Within ML-r2SCAN meta-GGA, tetragonal CuGaGeS<sub>4</sub> (I-4) is found to have a G-modulus of 31 GPa.
As<sub>Te</sub> in rhombohedral Ge<sub>4</sub>SeTe<sub>3</sub> (R3m) (at the defect's most favorable μ limit) was studied in ML-r2SCAN+rVV10 with HSE06 band edges (remark: further charges may be stable), where its defect formation energy at mid-gap equals 0.0 eV.